Surrogate-model predictions

formula & space group & system & method & remark & result \\
\hline
monoclinic ZrO2 & - & B_Zr-Li_i complex & ML-HSE06 & shallow levels aren't counted & transition level above valence band (+3/+2) 0.23 eV \\
orthorhombic hafnium oxide & Pca2$_{1}$ & substitutional strontium impurity at the hafnium site neighboring a vanadium interstitial & ML-predicted hybrid DFT (HSE06) & - & complex binding energy (isolated defects minus complex) for Sr$_\text{Hf}^{2-}$ + vanadium$_\text{i}^{3+}$ ⇌ (Sr$_\text{Hf}$–vanadium$_\text{i}$)$^{+}$ 1.55 eV \\
bixbyite In2O3 & - & complex of Be at an In site and Zr substituting for In & estimated HSE06 & shallow levels aren't counted & transition level above valence band (+2/+1) 0.59 eV \\
β-Ga2O3 & - & Na_Ga-Ga_i pair & ML-predicted HSE06 & - & binding energy (positive if they attract) (Na_Ga(0) + Ga_i(+3) → Na_Ga–Ga_i(+3)) 1.72 eV \\
wurtzite AlN & - & nearest-neighbour pair of Mn at a site normally held by Al and one Mg atom in place of a host Al atom & ML-estimated HSE06 & shallow levels aren't counted & transition level above valence band (0/-1) 1.84 eV \\
α-Al2O3 & - & complex of a beryllium atom occupying an aluminum site and a fluorine interstitial & estimated HSE06 & - & binding energy of the pair in charge state 0 1.38 eV \\
GaN & P63mc & Fe_Ga with a neighbouring V_Ga, q = -1, wurtzite & ML-estimated r2SCAN & - & migration barrier 2.72 eV \\
diamond cubic Si & - & Au_Si substitution next to a Ti atom occupying a Si site & surrogate HSE06 & shallow levels aren't counted & location of ε(0/-1) above the valence band edge 0.62 eV \\
zinc-blende InP & F-43m & F on P's site next to interstitial Be & ML-HSE06 & - & binding energy for F_P(0) + Be_i(0) → F_P–Be_i(0) 1.38 eV \\
α-quartz SiO2 & - & C occupying one O site next to an interstitial Li atom & estimated HSE06 & shallow levels aren't counted & +2/+1 thermodynamic level (from VBM) 1.26 eV \\
cubic diamond (C) & - & nearest-neighbor pair of an extra, interstitial H atom and an extra, interstitial Co atom & ML-estimated HSE06 & - & complex binding energy, Co_i(+1) + H_i(+1) → Co_i–H_i(+2) -0.73 eV \\
4H-SiC & - & substitutional Pt on the C site in the first coordination shell of P substituting for C & ML-estimated HSE06 & - & neutral binding energy 1.3 eV \\
zinc-blende GaP & F-43m & Sr substituting for Ga directly beside C on the P sublattice & surrogate HSE06 & - & binding energy for C_P(-1) + Sr_Ga(+1) → C_P–Sr_Ga(0) 0.92 eV \\
rock-salt MgO & - & interstitial Cu next to interstitial H & ML-HSE06 & shallow levels aren't counted & location of ε(+3/+2) above the valence band edge 1.84 eV \\
tungstenite (WS2) & P63/mmc & complex of a tungsten vacancy and an O_i interstitial & ML-estimated HSE06 & - & pair binding energy at total charge -2 1.07 eV \\
tetragonal SrTiO3 & I4/mcm & Zn-on-Sr substitution in the first coordination shell of an interstitial N atom & ML-predicted HSE06 & shallow levels aren't counted & +2/+1 level relative to the VBM 1.57 eV \\